Surrogate-model predictions

estimated HSE06 run on h-boron nitride (P63/mmc), Hf at the B position neighboring W at the B position (remark: shallow levels aren't counted) finished: (3+/2+) triple donor level above the valence band = 0.8 eV
ML-HSE06 run on CuAu-I ordered InGaAs2 (P-4m2), Hf on Ga's site next to interstitial C, an ordered alloy finished: E_bind (positive means attraction) for Hf_Ga^{+} + C_i^{0} → (Hf_Ga-C_i)^{+} = 0.42 eV
estimated HSE06 run on ordered ferroelectric Hf0.5Zr0.5O2 (Pc), interstitial Sc (Sc_i) diffusion, charge state +3 finished: migration barrier = 2.48 eV
ML-predicted HSE06 run on 4H-silicon carbide (P63mc), Sc at the Si position neighboring Se at the C position (remark: shallow levels aren't counted) finished: acceptor ionization energy (0/-) = 3.09 eV